ML-DFT-r2SCAN predicts that Sr8CoAgAu2 (P2/m) has a formation enthalpy with spin-orbit coupling of -0.23 eV/atom.
ML-DFT-r2SCAN predicts that MnCu4Au5 (P4/mmm) has a formation enthalpy with spin-orbit coupling of -0.12 eV/atom.
ML-DFT-r2SCAN predicts that Ca4NiMn (C2/c) has a formation enthalpy with spin-orbit coupling of 0.05 eV/atom.
ML-r2SCAN+rVV10 gives Na3NAs2 (P-62m) a formation enthalpy with spin-orbit coupling of -0.39 eV/atom.